At the ML model of a dielectric-dependent hybrid with spin–orbit coupling level, the Ca₀.₅Pb₀.₅Sn₀.₇₅Ti₀.₂₅O₃–KTaₓNb₁₋ₓO₃ (x = 0.75) heterointerface (substrate: PbSnO₃(001)) (remark: this method failed a lab check) shows a valence band discontinuity ΔE_v (positive if higher in Ca₀.₅Pb₀.₅Sn₀.₇₅Ti₀.₂₅O₃) of 0.67 eV.
According to ML-r²SCAN, from the Fermi surface, CTiV [R-3m] has an average plasma frequency of 3.22 eV.
At the ML-r²SCAN level, Cr₄GaGeN₂(0001) surface [P-6m2] shows a work function of 4.96 eV.
At the ML-r²SCAN+rVV10 level, I4/mmm TaNi2(110) on Pnma PbBr2(001) (remark: this method failed a lab check) shows an interfacial work of separation of 1.09 J m⁻².
At the ML-GGA-PBEsol level, the (124) surface of Ca7La27In5Sn14Au [Amm2] shows a specific surface energy of 0.89 J m⁻².
According to ML-r²SCAN+rVV10, C₂₄H₃₂CuN₄O₆(011) surface [P-1] (from the bulk band edges) has a valence band maximum below the vacuum level of 5.09 eV.
According to ML-r²SCAN with HSE06 band edges, IrGa on a CdS (0001) substrate (remark: this method failed a lab check) has a Schottky barrier Φ_n of 0.28 eV.
At the ML-r²SCAN with HSE06 band edges level, Va_Ag in AgGaSe₅Zn₃ [P1] (remark: further charges may be stable) shows a trap level E_t − E_v (0/−) of 0.08 eV.
According to ML-r²SCAN with HSE06 band edges, Va_Si in ordered Sn₀.₈₇₅Si₀.₁₂₅O₂ [Immm] (remark: further charges may be stable) has a trap level E_t − E_v (+/0) of 1.07 eV.
According to ML-r²SCAN+rVV10, the InGeTe₃ bilayer (remark: this method failed a lab check) has a work of adhesion of 0.264 J m⁻².
At the ML-r²SCAN level, the (111) surface of HoIn3 [Pm-3m] shows a fluorine adsorption energy calculated with the r²SCAN functional of -1.93 eV.
At the ML-r²SCAN level, Co₃Sn₅Y₂(110) surface [Cmc2₁] shows a work function of 3.97 eV.
According to ML-r²SCAN, NTa₃(20-21) surface [P6₃22] has a specific surface energy of 2.84 J m⁻².
According to ML-r²SCAN+rVV10, amorphous Ge20S67Te13 (remark: a learned potential made the glass) has an energy of formation from the elements of -0.12 eV/atom.
At the ML-r²SCAN and r²SCAN+rVV10 level, AgGaGeSe₄ [I-4] shows a static dielectric constant of 10.2.
According to ML-r²SCAN, AsFe₃O₁₀Sc₄ [Cccm] has a mean linear CTE at 300 K of 7.5 ×10⁻⁶ K⁻¹.